Properties predicted by machine learning for possibly hypothetical materials (not first-principles results)

| Compound | Functional | Remark | Result |
|---|---|---|---|
| interface of Ga<sub>0.125</sub>In<sub>0.875</sub>Sb with MgTe<sub>0.875</sub>Se<sub>0.125</sub> (substrate: In<sub>0.875</sub>Ga<sub>0.125</sub>Sb(001)) | ML-HSE06 with spin–orbit coupling | this method failed a lab check | electron barrier from In<sub>0.875</sub>Ga<sub>0.125</sub>Sb into MgSe<sub>0.125</sub>Te<sub>0.875</sub> 1.2 eV |
| interface of GaP<sub>0.625</sub>As<sub>0.375</sub> with AlP (substrate: Al<sub>0.1875</sub>Ga<sub>0.8125</sub>P(001)) | ML-HSE06 with spin–orbit coupling | this method failed a lab check | electron barrier from GaAs<sub>0.375</sub>P<sub>0.625</sub> into AlP -0.6 eV |
| In0.0625Al0.9375As0.5P0.5/MgS0.9375Se0.0625 on GaAs(110) | ML-HSE06 with spin–orbit coupling | this method failed a lab check | electron barrier from In<sub>0.0625</sub>Al<sub>0.9375</sub>As<sub>0.5</sub>P<sub>0.5</sub> into MgS<sub>0.9375</sub>Se<sub>0.0625</sub> 0.3 eV |
| interface of Ge with Ge<sub>0.5</sub>Si<sub>0.5</sub> (substrate: GaAs(001)) | ML-HSE06 with spin–orbit coupling | this method failed a lab check | electron barrier from Ge into Si<sub>0.5</sub>Ge<sub>0.5</sub> -0.3 eV |
| interface of In<sub>0.6875</sub>Ga<sub>0.3125</sub>As<sub>0.125</sub>P<sub>0.875</sub> with AlP<sub>0.125</sub>As<sub>0.875</sub> (substrate: AlAs<sub>0.8125</sub>P<sub>0.1875</sub>(001)) | ML-HSE06 with spin–orbit coupling | this method failed a lab check | electron barrier from In<sub>0.6875</sub>Ga<sub>0.3125</sub>As<sub>0.125</sub>P<sub>0.875</sub> into AlAs<sub>0.875</sub>P<sub>0.125</sub> 0.1 eV |
| interface of GaSb<sub>0.0625</sub>As<sub>0.9375</sub> with ZnTe (substrate: Ge(110)) | ML-HSE06 with spin–orbit coupling | this method failed a lab check | electron barrier from GaAs<sub>0.9375</sub>Sb<sub>0.0625</sub> into ZnTe 0.5 eV |
| GaAs/Zn0.6875Cd0.3125S on GaAs(001) | ML-HSE06 with spin–orbit coupling | this method failed a lab check | electron barrier from GaAs into Zn<sub>0.6875</sub>Cd<sub>0.3125</sub>S -0.1 eV |
| interface of Ge with Zn<sub>0.25</sub>Cd<sub>0.25</sub>Mg<sub>0.5</sub>S (substrate: Si(001)) | ML-HSE06 with spin–orbit coupling | this method failed a lab check | electron barrier from Ge into Zn<sub>0.25</sub>Cd<sub>0.25</sub>Mg<sub>0.5</sub>S 0.0 eV |
| In0.6875Al0.0625Ga0.25As/AlAs0.875Sb0.125 on InP(001) | ML-HSE06 with spin–orbit coupling | this method failed a lab check | electron barrier from In<sub>0.6875</sub>Al<sub>0.0625</sub>Ga<sub>0.25</sub>As into AlAs<sub>0.875</sub>Sb<sub>0.125</sub> 0.7 eV |
| interface of Ga<sub>0.8125</sub>In<sub>0.1875</sub>Sb with AlSb<sub>0.4375</sub>As<sub>0.5625</sub> (substrate: In<sub>0.375</sub>Ga<sub>0.625</sub>As(001)) | ML-HSE06 with spin–orbit coupling | this method failed a lab check | electron barrier from In<sub>0.1875</sub>Ga<sub>0.8125</sub>Sb into AlAs<sub>0.5625</sub>Sb<sub>0.4375</sub> 0.0 eV |
| interface of In<sub>0.875</sub>Ga<sub>0.125</sub>As<sub>0.8125</sub>P<sub>0.1875</sub> with Al<sub>0.9375</sub>In<sub>0.0625</sub>As (substrate: GaSb(001)) | ML-HSE06 with spin–orbit coupling | this method failed a lab check | electron barrier from In<sub>0.875</sub>Ga<sub>0.125</sub>As<sub>0.8125</sub>P<sub>0.1875</sub> into In<sub>0.0625</sub>Al<sub>0.9375</sub>As 0.8 eV |
| interface of InAs with GaAs (substrate: In<sub>0.25</sub>Al<sub>0.75</sub>As(001)) | ML-HSE06 with spin–orbit coupling | this method failed a lab check | electron barrier from InAs into GaAs 0.5 eV |
| interface of In<sub>0.6875</sub>Ga<sub>0.3125</sub>As<sub>0.5625</sub>Sb<sub>0.4375</sub> with Ga<sub>0.1875</sub>In<sub>0.8125</sub>P (substrate: InP(001)) | ML-HSE06 with spin–orbit coupling | this method failed a lab check | electron barrier from In<sub>0.6875</sub>Ga<sub>0.3125</sub>As<sub>0.5625</sub>Sb<sub>0.4375</sub> into In<sub>0.8125</sub>Ga<sub>0.1875</sub>P 0.2 eV |
| interface of In<sub>0.625</sub>Ga<sub>0.375</sub>As<sub>0.5</sub>P<sub>0.5</sub> with Ga<sub>0.0625</sub>Al<sub>0.9375</sub>Sb (substrate: InP(110)) | ML-HSE06 with spin–orbit coupling | this method failed a lab check | electron barrier from In<sub>0.625</sub>Ga<sub>0.375</sub>As<sub>0.5</sub>P<sub>0.5</sub> into Al<sub>0.9375</sub>Ga<sub>0.0625</sub>Sb 0.6 eV |
| interface of In<sub>0.5</sub>Al<sub>0.5</sub>As<sub>0.875</sub>P<sub>0.125</sub> with Ga<sub>0.0625</sub>In<sub>0.9375</sub>P (substrate: In<sub>0.9375</sub>Ga<sub>0.0625</sub>P(001)) | ML-HSE06 with spin–orbit coupling | this method failed a lab check | electron barrier from In<sub>0.5</sub>Al<sub>0.5</sub>As<sub>0.875</sub>P<sub>0.125</sub> into In<sub>0.9375</sub>Ga<sub>0.0625</sub>P -0.3 eV |
| interface of Ge<sub>0.1875</sub>Si<sub>0.8125</sub> with InP<sub>0.25</sub>As<sub>0.75</sub> (substrate: Ge(110)) | ML-HSE06 with spin–orbit coupling | this method failed a lab check | electron barrier from Si<sub>0.8125</sub>Ge<sub>0.1875</sub> into InAs<sub>0.75</sub>P<sub>0.25</sub> -0.2 eV |